Estimates, from a fitted model

Columns: ML-estimated band gap [eV]; ML-estimated total thermal conductivity [W/(m K)]
Ti0.4Hf0.6Sn2O4: 1.88 1.62
Ge3Sb4: 0.36 7.0
I-42d K2BaGeSe4: 2.77 0.96
iridium(III) selenide: 0.88 6.8
Sb2Te2O: 0.63 0.87
InSb0.3P0.7: 0.82 8.7
KTmMg0.2Zn0.8Se3: 2.57 1.25
Pb5Bi5.7Nd0.3Se14: 0.44 0.66